Compound, Theory, Remark, Hole barrier from the first layer into the second [eV]
AlAs0.4375Sb0.5625/In0.3125Al0.6875As on InAs(110), ML-HSE06 + spin-orbit coupling, this method failed a lab check, 0.19
GaAs0.5Sb0.5/AlAs0.75Sb0.25 on InP(001), ML-HSE06 + spin-orbit coupling, this method failed a lab check, 0.59
MgS0.9375Se0.0625/Hg0.25Mg0.75S on Sn(110), ML-HSE06 + spin-orbit coupling, this method failed a lab check, -0.42
GaAs0.4375Sb0.5625/AlAs0.4375Sb0.5625 on InP(001), ML-HSE06 + spin-orbit coupling, this method failed a lab check, 0.45
"In0.1875Ga0.8125As0.25Sb0.75/gallium antimonide heterojunction, pseudomorphic on In0.125Al0.875Sb(001)", ML-HSE06 + spin-orbit coupling, this method failed a lab check, -0.05
"Ga0.1875In0.8125As/aluminum arsenide heterojunction, pseudomorphic on In0.125Al0.875As(001)", ML-HSE06 + spin-orbit coupling, this method failed a lab check, 0.75
"Mg0.6875Zn0.3125Te/CdTe0.4375Se0.5625 heterojunction, pseudomorphic on Hg0.1875Zn0.25Cd0.4375Mg0.125Te(001)", ML-HSE06 + spin-orbit coupling, this method failed a lab check, -0.15
"Ge0.9375Si0.0625/Si0.71875Ge0.1875Sn0.09375 heterojunction, pseudomorphic on Si(001)", ML-HSE06 + spin-orbit coupling, this method failed a lab check, 0.43
In0.875Ga0.125As/In0.5Ga0.5As on In0.0625Ga0.9375Sb(001), ML-HSE06 + spin-orbit coupling, this method failed a lab check, -0.13
"Al0.0625Ga0.9375As0.5Sb0.5/In0.6875Al0.3125As0.75P0.25 heterojunction, pseudomorphic on InP(001)", ML-HSE06 + spin-orbit coupling, this method failed a lab check, 0.60
"Ga0.4375In0.5625As/Al0.25In0.75As heterojunction, pseudomorphic on GaSb(110)", ML-HSE06 + spin-orbit coupling, this method failed a lab check, 0.18
InAs0.8125P0.1875/Al0.125Ga0.875As0.1875Sb0.8125 on InP(110), ML-HSE06 + spin-orbit coupling, this method failed a lab check, -0.57
In0.8125Ga0.1875As0.6875P0.3125/GaP0.5Sb0.5 on GaAs(001), ML-HSE06 + spin-orbit coupling, this method failed a lab check, -0.27
"In0.0625Al0.875Ga0.0625As/Al0.875In0.125P heterojunction, pseudomorphic on In0.25Ga0.75As(001)", ML-HSE06 + spin-orbit coupling, this method failed a lab check, 0.29
"Al0.25Ga0.75As0.0625Sb0.9375/Ga0.75In0.25Sb heterojunction, pseudomorphic on GaSb(001)", ML-HSE06 + spin-orbit coupling, this method failed a lab check, -0.22
"InP0.25As0.75/AlSb0.3125As0.6875 heterojunction, pseudomorphic on In0.75Al0.25As(001)", ML-HSE06 + spin-orbit coupling, this method failed a lab check, 0.00
"Ga0.8125In0.1875P/Al0.9375In0.0625As heterojunction, pseudomorphic on GaAs0.5Sb0.5(001)", ML-HSE06 + spin-orbit coupling, this method failed a lab check, 0.25
"In0.5625Al0.4375As0.5625P0.4375/Ga0.375In0.625As heterojunction, pseudomorphic on GaAs(001)", ML-HSE06 + spin-orbit coupling, this method failed a lab check, -0.51
"gallium antimonide/Al0.4375In0.5625As heterojunction, pseudomorphic on GaP(001)", ML-HSE06 + spin-orbit coupling, this method failed a lab check, 1.25
AlAs0.0625P0.9375/GaAs on GaP(001), ML-HSE06 + spin-orbit coupling, this method failed a lab check, -1.26
"AlSb0.375P0.625/silicon heterojunction, pseudomorphic on Ge(110)", ML-HSE06 + spin-orbit coupling, this method failed a lab check, 0.00
"In0.3125Al0.4375Ga0.25N/Zn0.875Mg0.125O heterojunction, pseudomorphic on ZnO(0001)", ML-HSE06 + spin-orbit coupling, this method failed a lab check, 0.07
"In0.125Ga0.875As0.4375Sb0.5625/magnesium sulfide heterojunction, pseudomorphic on InP(110)", ML-HSE06 + spin-orbit coupling, this method failed a lab check, 2.54
"In0.25Al0.75As0.5P0.5/aluminum arsenide heterojunction, pseudomorphic on GaAs(001)", ML-HSE06 + spin-orbit coupling, this method failed a lab check, -0.06